PbCo(OH)2F3 (P-1) by ML-r²SCAN and r²SCAN+rVV10 => electronic permittivity 3.3
KNO2 (potassium nitrite) (P2_1/c) by ML-HSE06 => electronic permittivity 2.1